Estimates for ideal, clean interfaces

Crystal & Theory & Work of separation [J/m²] \\
\hline
P-4m2 AlInAs2(100) [zincblende (110)] on Pnnm FeAs2(101) & surrogate r2SCAN+rVV10 & 1.37 \\
Pt(111)/Pd$_3$Sn(111) junction & surrogate r2SCAN+rVV10 & 3.71 \\
R-3m Bi(0001) on P63/mmc Zr3Al3C5(0001) & surrogate r2SCAN+rVV10 & 1.12 \\
YGe$_3$(010)/AcH$_2$(110) junction & surrogate r2SCAN+rVV10 & 1.73 \\